Surrogate-model predictions

* YB2 (10−11) (aluminium diboride type) with an Au (111) overlayer: ML-r²SCAN+rVV10 (remark: this method has passed no lab check, and failed one on pairs that react) reversible work per unit area to separate the interface into two free surfaces 2.62 J m-2
* trigonal HfTe2 (0001) grown on orthorhombic ScGe (111): ML-r²SCAN+rVV10 work per unit area to separate the interface into two free surfaces 0.62 J m-2